Estimates, from a fitted model

Table. ML-estimated point of fusion [K].
AlAu₃ = 1030
Im-3m Cs1.2Rb0.8 = 321
Mo₆PbSe₈ = 1355
Ni₄Pt₅ = 1671
Y₂₆Os₈Pb₉ = 1608
NaSiNO = 1603
Al₂O₅ = 1434
Sr₀.₆₁Ca₀.₃₉F₂ = 1569
KRb₂I₃ (Pnma, no. 62) = 822
Yb₂BeO₄ = 2337
H6S3I2O17 = 474
Li₄Zn₂Hg₃Ge₂Se₁₁ = 1014
Ni11P8 = 1345
Cs₁.₃₆Rb₀.₆₄ = 317
In₃Bi₂Se₂ = 682
Sr₂Rh = 993
YbMn = 1149
Cu₂P₆O₁₇ = 1017
ZnH₂C = 496
Li₂SiGe = 949
Li₂Fe₂CoP₃ = 1326
SrAs = 1628
AuB (P6₃/mmc, no. 194) = 1230
Cs₀.₉₉Rb₀.₀₁O₁.₈₇ = 723
Na₃TbCl₆ = 858
Ba₂MgIr₂O₇ = 1716
HfRhI = 1616
terbium(III) selenide (Tb₂Se₃) = 1941
Sc₂Au = 1633
Ti₃Ge = 1851
Gd57Cu13 = 1117
Rb₂SI₆ = 719